1. Ba2SrZn2Ni in P-4m2: ML-r2SCAN, from the Fermi surface mean plasma energy ħω_p 2.70 eV
2. amorphous Si0.41Al0.31B0.28Ox: ML-r2SCAN with HSE06's shift (remark: a learned potential made the glass; this method failed a lab check) predicted E_Tauc 6.93 eV
3. SrLaFeSnO6 in Pc: ML-HSE06, on the structure from r2SCAN+U optical dielectric constant 4.46
4. (010)-oriented MnP-type RuP surface: ML-r2SCAN work function φ 4.99 eV
5. Pm-3m ScPt3 (110)/Pnnm InS (010) interface, lattice match 2: ML-r2SCAN+rVV10 with HSE06 band edges (remark: this method failed a lab check) n-type SBH 0.96 eV
6. amorphous Si0.67B0.17Zr0.16Ox: ML-r2SCAN+rVV10 (remark: a learned potential made the glass) mass density 2.60 g/cm3
7. chromium in nickel at 500 K: ML-r2SCAN ΔG_seg at grain boundaries -0.19 eV
8. CsAgNpS3 in Cmcm: ML-HSE06 optical dielectric constant 5.41
9. LaIr5–ZnTe (110) interface: ML-r2SCAN interfacial energy per unit area (γ_int) -0.41 J/m^2
10. (01-12)-oriented Ba3Ra3Ni2O8 surface in R-3c, from the bulk band edges: ML-r2SCAN+U ionization potential 2.92 eV
11. SrSe2S5 in P-1, absolute temperature 300 K: ML-r2SCAN monoisotopic lattice thermal conductivity 0.78 W/m-K
12. TiCr2Al5 in I4/mmm, (112) surface: an ML model of the study of adsorption in HSE06+D4 (starting from r2SCAN's structures) HSE06-D4 adsorption energy of OH -1.50 eV
13. β-Al1.5Ga0.5O3/β-In2O3 on β-Al0.5Ga1.5O3(−201): an ML model of a dielectric-dependent hybrid + spin-orbit coupling (remark: this method failed a lab check) hole barrier from β-Al1.5Ga0.5O3 into β-In2O3 -1.03 eV
14. Sr2AgZn4Cd3 in P-4m2: ML-r2SCAN G-modulus 12.1 GPa
15. HfGa2–β-Ga2O3 (-201) interface: ML-r2SCAN with HSE06 band edges (remark: this method failed a lab check) n-type SBH -0.23 eV
16. amorphous Ge12S88: ML-r2SCAN (remark: a learned potential made the glass) ε(0) 4.95
17. CuAsO2 in Pmma: ML-r2SCAN incompressibility 37.9 GPa
18. BiScO3/LaYO3 on KTaO3(001): an ML model of a dielectric-dependent hybrid + spin-orbit coupling (remark: this method failed a lab check) hole barrier from BiScO3 into LaYO3 0.83 eV
19. RaGa4Se7 in Pc: ML-HSE06 predicted energy gap 2.63 eV
20. P63mc AlN(10-10) on C2/m CuAl(11-2): ML-r2SCAN+rVV10 (remark: this method failed a lab check) work of separation W_sep 2.25 J/m^2
21. InMo4S8 in F-43m: ML-r2SCAN electron effective mass m* 10.8 mₑ
22. Zn4Al in P213, neutral Al vacancy, Al-rich: ML-r2SCAN defect formation energy 0.33 eV
23. KGdO2 in R-3m, (10-14) surface, from the bulk band edges: ML-HSE06 ionization potential 4.86 eV
24. Ba2GeSbSe5 in Cmc21, point defect V_Ge×, under germanium-rich conditions: ML-r2SCAN+rVV10 defect formation energy 0.69 eV